Estimates, from a fitted model

For each compound: ML-estimated average volume per atom [Å³ per atom]; ML-estimated formation enthalpy [eV atom⁻¹]
Sc<sub>0.1</sub>U<sub>4.9</sub>Ge<sub>3</sub> = 23 -0.42
Li<sub>2</sub>V<sub>2</sub>UO<sub>9</sub> (Pna2<sub>1</sub>) = 13.5 -2.69
UAs<sub>2</sub>Rh = 18.5 -0.85
PuGe<sub>2</sub>Al<sub>8</sub>Se<sub>16</sub> = 25 -1.04
Ge2Ir2U = 17.3 -0.65
AmBr<sub>2</sub> = 32 -2.00
Am<sub>2</sub>Ge<sub>3</sub>O<sub>10</sub> = 13.3 -2.57
PuTlO<sub>4</sub>F<sub>4</sub> = 15.9 -2.23
Cs<sub>2</sub>Tm<sub>0.04</sub>U<sub>6.96</sub> = 35 0.15
BaNpSO<sub>6</sub>F = 14.6 -2.78
Gd<sub>0.99</sub>Th<sub>0.01</sub>PbPd (P-62m) = 23 -0.79
GaC<sub>4</sub>PaH<sub>9</sub>I<sub>5</sub> = 19.7 -0.37
Cs<sub>2</sub>U<sub>2</sub>MoO<sub>10</sub> (P2<sub>1</sub>/c) = 19.1 -2.84
LiNpS<sub>2</sub> = 20 -1.87
CsNpB<sub>5</sub>O<sub>12</sub>F (Cc) = 13.6 -2.71
K<sub>3</sub>PuF<sub>2</sub>S<sub>8</sub> (P2<sub>1</sub>/c) = 25 -1.43
UGeRh<sub>4</sub>Se<sub>7</sub> = 19.4 -0.69
RbUSeO<sub>6</sub>F = 17.2 -2.28
Y2UO6 = 13.6 -3.78
KThRbF<sub>6</sub> = 16.9 -3.84
U2Co14B = 12.1 -0.12
USiHf4F2O6 = 13.4 -3.15
Th<sub>2</sub>Pt = 27 -0.87